Surrogate-model predictions

estimated r2SCAN run on orthorhombic disilicon dinitride oxide, Fe hopping between interstitial positions, +3 charge state finished: migration barrier = 0.72 eV
ML-estimated r2SCAN run on zinc-blende gallium monophosphide, La hopping between interstitial positions, +3 charge state finished: migration barrier = 1.39 eV
ML-estimated r2SCAN run on rutile tin(IV) oxide, Mn hopping between interstitial positions, +1 charge state finished: migration barrier = 0.51 eV
surrogate r2SCAN run on monoclinic zirconium oxide, vanadium hopping between interstitial positions, +3 charge state finished: migration barrier = 2.43 eV
ML-estimated HSE06 run on Al2O3 (space group R-3c), Cd migration by the vacancy mechanism, corundum, on Al's site, paired with a vacancy of Al, charge -4 finished: migration barrier = 2.45 eV
surrogate r2SCAN run on zircon-type hafnium(IV) silicate, S hopping between interstitial positions, neutral finished: migration barrier = 0.5 eV
surrogate r2SCAN run on rhombohedral yttrium oxide fluoride, Ar hopping between interstitial positions, neutral finished: migration barrier = 1.34 eV
ML-predicted HSE06 run on ZnS (space group F-43m), Sn migration by the interstitial mechanism, zinc-blende, charge +4 finished: migration barrier = 1.88 eV
ML-predicted HSE06 run on β-gallia, N hopping between interstitial positions, -3 charge state finished: migration barrier = 1.53 eV
ML-estimated HSE06 run on Y3Al5O12 (space group Ia-3d), I migration by the interstitial mechanism, garnet, charge +3 finished: migration barrier = 1.48 eV
ML-predicted r2SCAN run on monoclinic hafnium dioxide, In hopping between interstitial positions, +1 charge state finished: migration barrier = 2.25 eV
estimated HSE06 run on zinc-blende aluminium arsenide, N hopping between interstitial positions, +1 charge state finished: migration barrier = 1.78 eV
estimated r2SCAN run on BAs (space group F-43m), Si migration by the interstitial mechanism, zinc-blende, charge 0 finished: migration barrier = 1.33 eV
ML-predicted r2SCAN run on rhombohedral lithium metatantalate, Fe hopping between interstitial positions, +3 charge state finished: migration barrier = 2.24 eV
ML-predicted r2SCAN run on orthorhombic yttrium(III) fluoride, Re hopping between interstitial positions, neutral finished: migration barrier = 1.26 eV
ML-estimated r2SCAN run on diamond-cubic carbon, F–vacancy pair moving on the C sublattice, -1 charge state finished: migration barrier = 5.44 eV
ML-HSE06 run on tetragonal tin(II) oxide, I hopping between interstitial positions, -1 charge state finished: migration barrier = 0.6 eV
ML-predicted HSE06 run on ordered ferroelectric hafnium zirconate, Mn hopping between interstitial positions, +3 charge state finished: migration barrier = 2.26 eV
estimated r2SCAN run on zinc-blende ZnSe, P hopping between interstitial positions, neutral finished: migration barrier = 0.76 eV
ML-estimated HSE06 run on bixbyite indium sesquioxide, Se–vacancy pair moving on the O sublattice, +2 charge state finished: migration barrier = 2.33 eV
ML-estimated r2SCAN run on AlN (space group P63mc), Co migration by the interstitial mechanism, wurtzite, charge +3 finished: migration barrier = 2.81 eV
estimated r2SCAN run on wurtzite zinc monoxide, Sn hopping between interstitial positions, neutral finished: migration barrier = 0.83 eV
surrogate HSE06 run on diamond-cubic germanium, vanadium hopping between interstitial positions, neutral finished: migration barrier = 0.92 eV
estimated r2SCAN run on wurtzite gallium mononitride, Ta hopping between interstitial positions, +4 charge state finished: migration barrier = 1.65 eV
estimated HSE06 run on SiC (space group F-43m), W migration by the vacancy mechanism, 3C, on C's site, paired with a vacancy of C, charge +1 finished: migration barrier = 5.53 eV
ML-predicted HSE06 run on zinc-blende cadmium(II) telluride, Pd hopping between interstitial positions, +1 charge state finished: migration barrier = 0.31 eV
estimated r2SCAN run on CaF2 (space group Fm-3m), S migration by the vacancy mechanism, fluorite-type, on F's site, paired with a vacancy of F, charge -2 finished: migration barrier = 2.91 eV
estimated r2SCAN run on zinc-blende gallium(III) antimonide, Ni–vacancy pair moving on the Ga sublattice, -2 charge state finished: migration barrier = 1.65 eV
estimated r2SCAN run on rutile germanium oxide, S hopping between interstitial positions, -2 charge state finished: migration barrier = 0.62 eV
estimated HSE06 run on zinc-blende boron nitride, Se–vacancy pair moving on the N sublattice, -2 charge state finished: migration barrier = 7.53 eV
estimated r2SCAN run on rock-salt magnesium monoxide, Te–vacancy pair moving on the O sublattice, +1 charge state finished: migration barrier = 4.23 eV
ML-estimated r2SCAN run on bixbyite yttrium(III) oxide, Se–vacancy pair moving on the O sublattice, neutral finished: migration barrier = 2.86 eV